Nd₃AgSeS₇ (#173); ML-r2SCAN; high-frequency dielectric constant ε∞: 7.4
SrZrO3/Ba0.5Sr0.5TiO3 on BaTiO3(001); an ML model of a dielectric-dependent hybrid+SOC (remark: this method failed a lab check); conduction band offset Ec(Ba₀.₅Sr₀.₅TiO₃) − Ec(SrZrO₃): -1.8 eV